Estimated by a model fitted to DFT

At the ML-predicted r2SCAN+rVV10 level, P6_3/mcm Sc5Ge3 (0001) deposited on P-6m2 ZrTe (11-20) shows a W_sep of 2.13 J/m^2.
According to ML-predicted r2SCAN+rVV10, C2/c MgGeO3 (110) deposited on Fm-3m NaI (100) has a W_sep of 0.37 J/m^2.
At the ML-predicted r2SCAN+rVV10 level, Fm-3m BaSe (100) deposited on P4/nmm BiOF (001) shows a W_sep of 0.47 J/m^2.
At the ML-predicted r2SCAN+rVV10 level, P2_1/c MoO2 (10-1) deposited on I4/mcm Mo2B (101) shows a W_sep of 2.93 J/m^2.
At the ML-predicted r2SCAN+rVV10 level, P6_3/mmc Ho (0001) deposited on P6/mmm YSi2 (10-10) shows a W_sep of 2.79 J/m^2.
At the ML-predicted r2SCAN+rVV10 level, P4_2/mmc PtS (110) deposited on 4H SiC (10-10) shows a W_sep of 2.63 J/m^2.
According to ML-predicted r2SCAN+rVV10, Fm-3m Rh2P (111) deposited on R-3m Bi (01-12) has a W_sep of 1.76 J/m^2.
At the ML-predicted r2SCAN+rVV10 level, the Al (111)/ScB2 (10−11) (aluminium diboride type) interface (remark: this method has passed no lab check, and failed one on pairs that react) shows a W_sep of 2.32 J/m^2.
At the ML-predicted r2SCAN+rVV10 level, I4/mmm In (001) deposited on P-3m1 ZrTe2 (0001) shows a W_sep of 0.53 J/m^2.
According to ML-predicted r2SCAN+rVV10, Fm-3m Rh (110) deposited on Pnnm InS (100) (remark: this method failed a lab check: work of separation) has a W_sep of 2.34 J/m^2.
At the ML-predicted r2SCAN+rVV10 level, Fm-3m NbN(100) on P63/mmc Ti2GaN(0001) shows a W_sep of 4.02 J/m^2.
According to ML-predicted r2SCAN+rVV10, Pm-3m RuAl (110) deposited on P-42_1m AgYTe2 (101) (remark: this method failed a lab check: work of separation) has a W_sep of 1.83 J/m^2.
According to ML-predicted r2SCAN+rVV10, R-3c NdAlO3 (11-20) deposited on Pnma GdGaO3 (100) has a W_sep of 2.9 J/m^2.
According to ML-predicted r2SCAN+rVV10, Fm-3m PtSn2 (110) deposited on F-43m BeSe (110) (remark: this method failed a lab check: work of separation) has a W_sep of 0.32 J/m^2.
According to ML-predicted r2SCAN+rVV10, C2/m Nb6C5 (110) deposited on Fm-3m Co2FeAl (111) has a W_sep of 4.45 J/m^2.
At the ML-predicted r2SCAN+rVV10 level, Fm-3m Ac (100) deposited on P6_3/mmc Dy (10-10) shows a W_sep of 1.59 J/m^2.
According to ML-predicted r2SCAN+rVV10, Cmcm Y3Ge4 (001) deposited on I4/mcm TlInTe2 (100) (remark: this method failed a lab check: work of separation) has a W_sep of 0.92 J/m^2.
At the ML-predicted r2SCAN+rVV10 level, Fd-3m Ti2C(111) on P6/mmm SrPd5(10-10) shows a W_sep of 5.07 J/m^2.
At the ML-predicted r2SCAN+rVV10 level, I4_1md TaAs (001) deposited on Cmc2_1 WP2 (010) shows a W_sep of 3.61 J/m^2.
According to ML-predicted r2SCAN+rVV10, R-3m Bi2Te2Se(0001) on R-3 MnTiO3(0001) has a W_sep of 0.44 J/m^2.
At the ML-predicted r2SCAN+rVV10 level, Fm-3m LaMg3 (110) deposited on F-43m GaP (110) (remark: this method failed a lab check: work of separation) shows a W_sep of 1.86 J/m^2.
At the ML-predicted r2SCAN+rVV10 level, Fm-3m Ag (111) deposited on C2/m TiO (001) shows a W_sep of 1.79 J/m^2.
According to ML-predicted r2SCAN+rVV10, Fm-3m AgBr (100) deposited on P-4m2 InGaAs2 (001) [zincblende (100)] has a W_sep of 0.94 J/m^2.
According to ML-predicted r2SCAN+rVV10, Pm-3m Fe4N (100) deposited on F-43m ZnTe (100) (remark: this method failed a lab check: work of separation) has a W_sep of 2.03 J/m^2.